Estimates, from a fitted model

Each compound, then its ML-estimated band gap [eV]
Ba2ZrTe2S2: 0.87
Li2TiCdS4: 2.53
Fe1.9Y0.1O3: 2.13
DySbO4: 4.24
K2.76Na0.24N: 1.07
Ba3Ag2Sn2Se8: 1.62
Tb(AgTe)3: 0.60
Ca1.95Ba0.05Fe2O5: 2.05
LaBiS4 (space group #14): 1.40
SrInPS4: 2.86
AlO6SbSr2: 4.39
HPd2CO5: 2.16
Ba4Y3ScFe6O19: 2.12
Ba3FeS4Cl0.6Br0.4 (space group #62): 1.66
AlY(SnO3)3: 4.54
RbTiAg5Se5: 1.30
CaSnP2: 1.48
Na4Hg(SnSe3)2: 1.91
Ca2GeS4: 2.96
AlGa2Ag3GeS8: 2.70
K0.08Rb0.92Cl: 8.13
Sn3AsO4F3: 3.40
Rb3BiV2O8 (space group C2/c): 2.87
Ag0.7Tl0.3Cu2AsS4: 1.36